Estimates, from a fitted model

# ML-estimated ionization energy [eV]; ML-estimated bandgap [eV]; ML-estimated Debye temperature θ_D [kelvin]; ML-estimated atomic volume Ω [Å³ per atom]
Xe<sub>0.95</sub>Fe<sub>0.05</sub>: 8.48, 7.28, 73, 55.3
In<sub>2</sub>GaP<sub>3</sub>: 5.73, 1.75, 340, 23.6
Tl<sub>2</sub>Ge<sub>2</sub>Pt<sub>3</sub>Se<sub>11</sub>: 5.59, 1.08, 180, 24.1
Cu<sub>1.85</sub>Li<sub>0.15</sub>SnS<sub>3</sub>: 5.47, 1.02, 280, 20.2
CsNa<sub>2</sub>As: 2.12, 0.70, 170, 30.2
Y<sub>0.1</sub>P<sub>0.9</sub>: 5.14, 0.97, 400, 19.57
SiSnBBr3F6: 7.82, 4.56, 170, 20.9
MgH<sub>8</sub>C<sub>2</sub>I<sub>2</sub>N<sub>4</sub>O<sub>2</sub>: 6.71, 4.59, 230, 14.43
Zn5CsGeAs5: 4.06, 0.95, 250, 22.8
BaCuSeCl: 5.00, 2.86, 230, 24.7
aluminum monotelluride: 5.30, 2.08, 200, 29.4
NiGeBi<sub>2</sub>Se<sub>3</sub>S<sub>3</sub>: 5.82, 0.84, 200, 23.3
Bi<sub>3</sub>Cl<sub>9</sub>CoI<sub>3</sub>: 6.87, 1.94, 130, 31.2
Ag<sub>0.9</sub>K<sub>0.1</sub>Cl: 6.99, 2.96, 150, 22.9
Cu<sub>1.88</sub>Li<sub>0.12</sub>SnS<sub>3</sub>: 5.50, 1.05, 280, 20.2
LaCu0.4Te1.98S0.02: 5.03, 0.58, 210, 29.8